Estimated by a model fitted to DFT

crystal  theory  remark  work of separation [J m-2]
Ni<sub>3</sub>Si(110) [Pm-3m]/RbTbSe<sub>2</sub>(10-11) [R-3m] interface  surrogate r2SCAN+rVV10  this method failed a lab check: work of separation  1.31
MoP(10-11) [P-6m2]/MnTe(10-12) [P6<sub>3</sub>/mmc] interface  surrogate r2SCAN+rVV10  this method failed a lab check: work of separation  1.85
Cmcm Nb2B3(010) on R-3m Pt3Te4(0001)  surrogate r2SCAN+rVV10  -  2.28
Fm-3m Pb(111) on F-43m SiC(111)A  surrogate r2SCAN+rVV10  this method failed a lab check: work of separation  2.06
Fm-3m La(100) on Pm-3m ZrIr3(111)  surrogate r2SCAN+rVV10  -  3.63
I41md TaP(001) on P-3m1 TiTe2(0001)  surrogate r2SCAN+rVV10  -  2.31
TaO<sub>2</sub>(101) [P4<sub>2</sub>/mnm]/Fe<sub>3</sub>Al<sub>2</sub>Si<sub>4</sub>(010) [Cmcm] interface  surrogate r2SCAN+rVV10  -  2.32
LaPd<sub>3</sub>(111) [Pm-3m]/Ta<sub>5</sub>Ge<sub>3</sub>(110) [I4/mcm] interface  surrogate r2SCAN+rVV10  -  3.14
CaAg(001) [Cmcm]/CuAl<sub>2</sub>(101) [I4/mcm] interface  surrogate r2SCAN+rVV10  -  1.94
WC(11-20) [P-6m2]/RbTmS<sub>2</sub>(10-14) [R-3m] interface  surrogate r2SCAN+rVV10  this method failed a lab check: work of separation  1.56
Yb(100) [Fm-3m]/MoGe<sub>2</sub>(101) [Pnma] interface  surrogate r2SCAN+rVV10  -  2.56
I-42d MgGeAs2(100) on Pa-3 PtP2(100)  surrogate r2SCAN+rVV10  -  1.5